ML estimates for real and hypothetical materials (not calculations).

Task: estimate the ML-r2SCAN result for the Zr3TaGa2N2(10-10) surface (P3m1).
Answer: surface energy γ 1.62 J/m2

Q: What does ML-r2SCAN give for the BaAg4Si2(110) surface (Cmmm)?
A: The surface energy γ is 0.85 J/m2.

Task: estimate the ML-r2SCAN result for the (02-21) surface of CrO2F2 (R3c).
Answer: surface energy γ 0.10 J/m2

Task: estimate the ML-PBEsol result for the (0001) surface of Ti5Sb3S (P63/mcm).
Answer: surface energy γ 1.22 J/m2

Task: estimate the ML-r2SCAN result for the Sc17Ga36Te(01-12) surface (R-3m).
Answer: surface energy γ 1.11 J/m2

Task: estimate the ML-r2SCAN result for the (10-1) surface of lutetium oxycarbonate (Lu2O2(CO3)) (C2/c).
Answer: surface energy γ 0.91 J/m2

Q: What does ML-r2SCAN+rVV10 give for the AgCTeO3F3(10-14) surface (R-3)?
A: The surface energy γ is 0.22 J/m2.

Task: estimate the ML-r2SCAN result for the Li2AgIn2AlO6(110) surface (I-42d).
Answer: surface energy γ 1.10 J/m2